# Neural-network predictions (not simulated directly)

Au (111) deposited on monoclinic tungsten trioxide-structured WO₃ (001); ML-r²SCAN+rVV10 with HSE06 band edges; Schottky barrier Φ_n: 0.41 eV
K (110) deposited on B-type pentoxide-structured Nb₂O₅ (111); ML-r²SCAN+rVV10 with HSE06 band edges; Schottky barrier Φ_n: 0.23 eV
Pb(001) on ZnO(10−10) (wurtzite structure); ML-r²SCAN+rVV10 with HSE06 band edges; Schottky barrier Φ_n: -0.05 eV
Ag(001) on GaPO4(01−12) (berlinite structure); ML-r²SCAN+rVV10 with HSE06 band edges; Schottky barrier Φ_n: 2.44 eV
Ir (111) deposited on fluorite-structured BaF₂ (111); ML-r²SCAN+rVV10 with HSE06 band edges; Schottky barrier Φ_n: 4.20 eV
TiN (001) deposited on fluorite-structured ThO₂ (111); ML-r²SCAN+rVV10 with HSE06 band edges; Schottky barrier Φ_n: 1.57 eV
CuAu(101) on ZrSiO4(100) (zircon structure); ML-r²SCAN+rVV10 with HSE06 band edges; Schottky barrier Φ_n: 2.21 eV
Sb (0001) deposited on Al₂O₃ (100) (β-gallia type); ML-r²SCAN+rVV10 with HSE06 band edges; Schottky barrier Φ_n: 3.10 eV